# Properties predicted by machine learning for possibly hypothetical materials (not simulated directly)

| crystal | space group | theory | fraction of incident sunlight absorbed by an opaque specimen [%] |
|---|---|---|---|
| Mg2Ir5TiSi2 | P4/mbm | ML-r²SCAN | 44.6 |
| Y2MgPt4Mo3 | P-4m2 | ML-r²SCAN | 40.6 |
| Nb2Mo3 | P4/mmm | ML-r²SCAN | 32.7 |
| MgZr3Zn4 | Pnma | ML-r²SCAN | 43.4 |
| Hf2ZnFe2Pd18Au4 | P-6m2 | ML-r²SCAN | 37.2 |
| Na2LiC16Te | R-3m | ML-r²SCAN | 52.7 |
| Ca2HfMg2Ga | Ibam | ML-r²SCAN | 37.8 |
| Ge2WCo | P4/mmm | ML-r²SCAN | 42.5 |